Cs2Al2As2O7 [Imm2, orthorhombic], (110)-oriented surface, from the bulk band edges / ML-HSE / electron affinity 1.29 eV